Surrogate-model predictions

crystal	symmetry	system	method	remark	result
(001) TiNi₂Cu surface	Pmmn	-	an ML model of the study of adsorption in HSE06 (starting from r2SCAN's structures)	-	N adsorption energy (HSE06) -0.80 eV
Li₂MgF₆	P2₁/c	-	ML-DFT (r2SCAN)	-	modulus of rigidity 23.3 GPa
HgMg2Se2Te	Cmc21	(110) surface	ML-r2SCAN+rVV10	-	γ_surf 0.41 J/m²
Fm-3m Au(110) contact to Fd-3m ZnAl₂O₄(110)	-	-	ML-r2SCAN+rVV10 with HSE06 band edges	this method failed a lab check	n-type Schottky barrier height 2.80 eV
CuBF₄	I-4	-	ML-DFT (r2SCAN)	-	electronic contribution to the dielectric constant from r2SCAN 2.16
MgCoCr4O8	F-43m	-	ML-hybrid DFT (HSE06)	-	predicted electronic band gap 4.21 eV
V₃Sn	Pm-3n	v_{V}⁰, vanadium-rich environment	ML-DFT (r2SCAN)	-	formation energy 1.92 eV
Pnma BaCu₂S₂(101) on F-43m GaAs(111)B	-	-	ML-r2SCAN+rVV10	this method failed a lab check	work of separation per unit area 1.12 J/m²
(001) La₂Ga₄O₉ surface	Pbam	from the bulk band edges	ML-hybrid DFT (HSE06)	-	ionization potential (IP) 6.57 eV
glassy Si₀.₉₄Mg₀.₀₆O₁.₆₁₁N₀.₂₂	-	-	ML-DFT (r2SCAN)	a learned potential made the glass	formation energy -2.64 eV atom⁻¹
(101) DyFrO₂ surface	I4₁md	-	ML-DFT (r2SCAN)	-	γ_surf 0.55 J/m²
RbTi₂F₇	P2/m	-	ML-r2SCAN+U and HSE06	-	electronic dielectric constant 2.29